Estimated by a model fitted to DFT

Calculations on body-centered cubic tungsten(110) on NaCl-type terbium arsenide (100) with ML-r2SCAN+rVV10 yield a work of separation per unit area of 2.5 J m⁻².
Calculations on B1 lithium fluoride (100) on monoclinic SrBi2O4(100) with ML-r2SCAN+rVV10 yield a work of separation per unit area of 0.3 J m⁻².
With ML-r2SCAN+rVV10, we obtain for cubic scandium trialuminide (110) on NaCl-type terbium nitride (100) (remark: this method failed a lab check: work of separation) a work of separation per unit area of 1.7 J m⁻².
With ML-r2SCAN+rVV10, we obtain for orthorhombic sodium pentasulfide (011) on cubic argon(110) a work of separation per unit area of 0.1 J m⁻².
With ML-r2SCAN+rVV10, we obtain for the diniobium carbide (01−11)/zinc(0001) interface (remark: this method has passed no lab check, and failed one on pairs that react) an interface separation energy of 2.6 J m⁻².
With ML-r2SCAN+rVV10, we obtain for P63/mmc Co(0001) on P63/mmc Na3As(10-10) (remark: this method failed a lab check: work of separation) a work of separation per unit area of 1.1 J m⁻².
With ML-r2SCAN+rVV10, we obtain for hexagonal SrCuAs(11-20) on cubic zinc telluride (111)A a work of separation per unit area of 0.8 J m⁻².
With ML-r2SCAN+rVV10, we obtain for the C-terminated ditungsten carbide (110)/CuZn(110) interface (remark: this method has passed no lab check, and failed one on pairs that react) an interface separation energy of 2.6 J m⁻².
With ML-r2SCAN+rVV10, we obtain for monoclinic Ni3Sn4(001) on tetragonal molybdenum monoboride (001) a work of separation per unit area of 2.7 J m⁻².
With ML-r2SCAN+rVV10, we obtain for cubic LaPd3(110) on cubic SrTl(110) a work of separation per unit area of 2.7 J m⁻².
With ML-r2SCAN+rVV10, we obtain for rhombohedral MgPdF6(0001) on rhombohedral calcium carbonate (10-14) a work of separation per unit area of 0.7 J m⁻².
Calculations on P6/mmm NbB2(0001) on P4/mcc NbTe4(111) with ML-r2SCAN+rVV10 yield a work of separation per unit area of 2.9 J m⁻².
With ML-r2SCAN+rVV10, we obtain for B1 terbium monotelluride (100) on tetragonal silver gallium selenide (101) (remark: this method failed a lab check: work of separation) a work of separation per unit area of 0.9 J m⁻².
Calculations on tetragonal yttrium disilicide (001) on tetragonal mercuric iodide (001) with ML-r2SCAN+rVV10 (remark: this method failed a lab check: work of separation) yield a work of separation per unit area of 0.4 J m⁻².
Calculations on Pnnm Pd2B(110) on Fm-3m PbTe(100) with ML-r2SCAN+rVV10 (remark: this method failed a lab check: work of separation) yield a work of separation per unit area of 1.3 J m⁻².
With ML-r2SCAN+rVV10, we obtain for L12 VRh3(100) on tetragonal niobium arsenide (001) a work of separation per unit area of 4.8 J m⁻².
Calculations on the zinc aluminate (001)/platinum(111) interface with ML-r2SCAN+rVV10 (remark: this method failed a lab check: a work of adhesion's change between two substrates) yield an interface separation energy of 1 J m⁻².
With ML-r2SCAN+rVV10, we obtain for I41/amd WB(001) on P63/mmc La(0001) a work of separation per unit area of 3.3 J m⁻².
Calculations on orthorhombic iron carbide (010) on orthorhombic CaAg(010) with ML-r2SCAN+rVV10 yield a work of separation per unit area of 2.1 J m⁻².
Calculations on stannite-type Cu2CdGeTe4(001) on orthorhombic Ba5Sb4(201) with ML-r2SCAN+rVV10 yield a work of separation per unit area of 1 J m⁻².
With ML-r2SCAN+rVV10, we obtain for face-centered cubic rhodium(110) on tetragonal tin monoxide (001) (remark: this method failed a lab check: work of separation) a work of separation per unit area of 2.3 J m⁻².
With ML-r2SCAN+rVV10, we obtain for Pa-3 PdSb2(100) on I-42m V3S(110) a work of separation per unit area of 1.8 J m⁻².
Calculations on C49 hafnium digermanide (021) on cubic gallium arsenide (110) with ML-r2SCAN+rVV10 (remark: this method failed a lab check: work of separation) yield a work of separation per unit area of 0.8 J m⁻².
Calculations on cubic iridium(100) on rhombohedral cesium dichloroiodide (01-12) with ML-r2SCAN+rVV10 (remark: this method failed a lab check: work of separation) yield a work of separation per unit area of 1.5 J m⁻².